Estimates, from a fitted model

Columns: ML-estimated highest phonon frequency [meV]; ML-estimated indentation hardness [GPa]
NbTe2Cl6 = 48.3 1.2
Nb₃AlC₂ = 78.8 3.6
ZrSbCl = 34.4 2.8
Sm4GaAgS8 = 47.8 4.4
BiSeCl = 28.2 0.79
NaInF₄ = 57.4 1.4
DyHfBrO₃ = 85.8 4.8
Ce0.05Zr0.95O2 = 90.1 11
Ba0.15Pb0.85CO3 = 185 2.0
NaBePt₃ = 52.9 5.7
Rb₂Si₂Pd = 81.9 2.4
Te₀.₇La₀.₃Mn₀.₉₃Sb₂ = 23.6 2.7
Eu₆Mn₂Pb₆S₂₅ = 52.6 1.9
Cs₄KGaH₈ = 177 1.6
GdMoBrO₄ [Pc] = 109 3.7
CuSe2Br [P21/c] = 27.6 1.2
K₂Zr₂Te₃P₄O₂₁ = 138 4.7
Na₂RhC₂ = 225 3.6
Rb₂Gd₂P₂O₉ = 129 4.8
Eu₂Bi₂O₇ = 74.1 7.3
NdSCl₃F₁₀ = 121 1.1
NaCd₀.₇Sn₁.₃O₄ = 83.5 5.6
Y₀.₉₇Eu₀.₀₃PdSi = 40.2 6.8
Y₂Sn₂Pb = 22.6 2.1